Machine-learning estimates, not calculations

Formula & Space group & Case & Theory & Result \\
\hline
monoclinic zirconia & - & Se substitutional on O neighboring a C substitutional on O & ML-HSE06 & complex binding energy (isolated defects minus complex) for (C$_{\mathrm{O}}$-Se$_{\mathrm{O}}$)$^{+6}$ formed from C$_{\mathrm{O}}^{+6}$ + Se$_{\mathrm{O}}^{0}$ 1.13 eV \\
zinc-blende InP & F-43m & As on In's site next to a vacancy of P & estimated HSE06 & complex binding energy (isolated defects minus complex) for (As$_{\mathrm{In}}$-V$_{\mathrm{P}}$)$^{+2}$ formed from As$_{\mathrm{In}}^{+1}$ + V$_{\mathrm{P}}^{+1}$ 0.69 eV \\
monoclinic InGaZnO$_4$ (IGZO) & P2/m, No. 10 & Co interstitial neighboring a Ga vacancy, long-range-ordered alloy & ML-HSE06 & complex binding energy (isolated defects minus complex) for E$_F$ = E$_v$ + E$_g$/2 3.92 eV \\
monoclinic HfZrO$_4$ (HZO) & Pc, No. 7 & Se substitutional on O neighboring a Li substitutional on Hf, long-range-ordered alloy & estimated HSE06 & complex binding energy (isolated defects minus complex) for E$_F$ = E$_v$ + E$_g$/2 0.93 eV \\
diamond (carbon) & - & Mn interstitial neighboring Ge at a substitutional site & ML-HSE06 & complex binding energy (isolated defects minus complex) for E$_F$ = E$_v$ + E$_g$/2 0.44 eV \\
wurtzite beryllium oxide & - & vanadium interstitial neighboring a Li substitutional on Be & ML-estimated HSE06 & complex binding energy (isolated defects minus complex) for neutral pair from neutral constituents 7.4 eV \\
diamond-cubic Ge & Fd-3m & Mg on Ge's site next to interstitial H & estimated HSE06 & complex binding energy (isolated defects minus complex) for E$_F$ = E$_v$ + E$_g$/2 1.1 eV \\
hexagonal lanthanum oxide & P$\bar{3}$m1, No. 164 & K interstitial neighboring a Ge substitutional on La & surrogate HSE06 & complex binding energy (isolated defects minus complex) for (Ge$_{\mathrm{La}}$-K$_{\mathrm{i}}$)$^{+2}$ formed from Ge$_{\mathrm{La}}^{+1}$ + K$_{\mathrm{i}}^{+1}$ 0.43 eV \\
α-tin monoxide & - & W substitutional on Sn neighboring a Li substitutional on Sn & ML-predicted HSE06 & complex binding energy (isolated defects minus complex) for n-type limit, E$_F$ = E$_c$ 0.4 eV \\
tetragonal strontium titanate & I4/mcm, No. 140 & N interstitial neighboring a Ti vacancy & ML-HSE06 & complex binding energy (isolated defects minus complex) for (V$_{\mathrm{Ti}}$-N$_{\mathrm{i}}$)$^{-3}$ formed from V$_{\mathrm{Ti}}^{-4}$ + N$_{\mathrm{i}}^{+1}$ 1.33 eV \\
bixbyite indium oxide & Ia$\bar{3}$, No. 206 & Se substitutional on O neighboring a Hf substitutional on In & surrogate HSE06 & complex binding energy (isolated defects minus complex) for (Hf$_{\mathrm{In}}$-Se$_{\mathrm{O}}$)$^{+1}$ formed from Hf$_{\mathrm{In}}^{+1}$ + Se$_{\mathrm{O}}^{0}$ -0.17 eV \\
CuAu-I ordered GaInAs$_2$ & P$\bar{4}$m2, No. 115 & N substitutional on As neighboring a Be substitutional on In, long-range-ordered alloy & surrogate HSE06 & complex binding energy (isolated defects minus complex) for neutral pair from neutral constituents -0.29 eV \\